A fitted model's guesses for known or invented materials (not calculations):

compound  symmetry  method  R(650 nm) [%]
NiIrCa4  C2/c, no. 15  ML-r2SCAN  53.7
Ir8PtGa3  R3m, no. 160  ML-r2SCAN  65.8
Rh25Pt3Pd2Ag10  P-62m, no. 189  ML-r2SCAN  75.2
Hf4TaNb3N8  R-3m  ML-r2SCAN  85.9
Ga4InAl3Ca2  P-4m2, no. 115  ML-r2SCAN  57.4
Y2InZn2  P4/mbm  ML-r2SCAN  53.3
CuZn4Ba  Pmma, no. 51  ML-r2SCAN  61.1
Hg2Rh7La  I4/mmm, no. 139  ML-r2SCAN  64.5